BaSrMn₂O₆ (space group #19) was studied in ML-r²SCAN+U, where its effective hole mass equals 7.2 m_0. Within ML-r²SCAN+U, Bi₂Mg₇NiO₁₁ (space group #39) is found to have an effective hole mass of 1.07 m_0. Within ML-r²SCAN+rVV10, Si₈H₁₀N₂OS (space group #2) is found to have an effective hole mass of 3.4 m_0. Within ML-DFT-r2SCAN, Tl₂V₈Sb₂S₃O₂₁ (space group #159) is found to have an effective hole mass of 17.3 m_0. Within ML-DFT-r2SCAN, Pa6Te2Mo3SO24 (space group P21/c) is found to have an effective hole mass of 6.8 m_0. Gd(SeO₃)F (space group #2) was studied in ML-DFT-r2SCAN, where its effective hole mass equals 3.16 m_0. Within ML-r²SCAN+rVV10, Ba₂LaYAu₂S₆ (space group #12) is found to have an effective hole mass of 0.86 m_0. Within ML-r²SCAN+rVV10, Al2UCl6 (space group P21/c) is found to have an effective hole mass of 14.4 m_0. Cs₄Mn₆V₅S₂₀ (space group #59) was studied in ML-DFT-r2SCAN, where its effective hole mass equals 7.7 m_0. Mn2GaCr3S8 (space group R-3m) was studied in ML-DFT-r2SCAN, where its effective hole mass equals 2.22 m_0. K3NaSn2Ir4Se9S3 (space group P21/c) was studied in ML-DFT-r2SCAN, where its effective hole mass equals 1.63 m_0. Ca₃Ga₅Hg₂F₂₅ (space group #12) was studied in ML-DFT-r2SCAN, where its effective hole mass equals 13.8 m_0. Tl₃MgCdTa₃O₁₄ (space group #166) was studied in ML-r²SCAN+rVV10, where its effective hole mass equals 2.45 m_0. nickel dicyanamide (NiC₄N₆) (space group #136) was studied in ML-DFT-r2SCAN, where its effective hole mass equals 3.7 m_0. CuHg2AlS4 (space group I-42m) was studied in ML-r²SCAN+rVV10, where its effective hole mass equals 1.17 m_0. K2NaZn2H7 (space group I4/mmm) was studied in ML-DFT-r2SCAN, where its effective hole mass equals 0.95 m_0. HgH10C6O2 (space group P21/c) was studied in ML-DFT-r2SCAN, where its effective hole mass equals 2.46 m_0. Within ML-r²SCAN+rVV10, Cs₃Li₃CaBr₈ (space group #167) is found to have an effective hole mass of 2.88 m_0. CaSb₂S₄ (space group #5) was studied in ML-r²SCAN, averaged at 300 K, over all directions, where its average hole effective mass equals 1.07 m_0. Within ML-r²SCAN+rVV10, Tl2SnSb2O6 (space group P-3m1) is found to have an effective hole mass of 1.31 m_0. RbLiU2S5 (space group I4/mcm) was studied in ML-DFT-r2SCAN, where its effective hole mass equals 5.5 m_0. Sr₆Ac₃ScP₈ (space group #15) was studied in ML-DFT-r2SCAN, where its effective hole mass equals 0.67 m_0. BaSr2Hg2PbF12 (space group R-3m) was studied in ML-DFT-r2SCAN, where its effective hole mass equals 4.9 m_0. CsZr₂Cl₉ (space group #13) was studied in ML-r²SCAN+rVV10, where its effective hole mass equals 6.4 m_0.